Machine-learning estimates, not calculations

Tungsten replacing hafnium neighboring the potassium interstitial in baddeleyite-type HfO$_{2}$ was studied in estimated HSE06 (remark: shallow levels aren't counted), where its transition level ε(0/2−) measured from the VBM equals 5.18 eV.
Lithium replacing gallium neighboring tin replacing gallium in GaN (gallium nitride) was studied in ML-estimated HSE06 (remark: shallow levels aren't counted), where its transition level ε(0/1−) measured from the VBM equals 0.79 eV.